formula & symmetry & functional & direct absorption at 589 nm [per μm] \\
\hline
Zn2MgF6 & P42/mnm & ML-r2SCAN shifted to the HSE06 gap & 0.0 \\
Zr3CdK2S8 & R3m & ML-r2SCAN+rVV10 shifted to the HSE06 gap & 0.1 \\
In2USc4O12 & P-421m & ML-r2SCAN shifted to the HSE06 gap & 0.0 \\
Zn2Ca4Rb8K4Cs6O15 & P3 & ML-r2SCAN shifted to the HSE06 gap & 0.0 \\
MnYPO & Pmc21 & ML-r2SCAN shifted to the HSE06 gap & 13.2 \\
BiSbPtF12 & P63/mmc & ML-r2SCAN+rVV10 shifted to the HSE06 gap & 0.0 \\
Na2HfTe3O12 & R-3m & ML-r2SCAN shifted to the HSE06 gap & 0.0 \\
Cs5RbBr6 & C2/m & ML-r2SCAN+rVV10 shifted to the HSE06 gap & 0.0 \\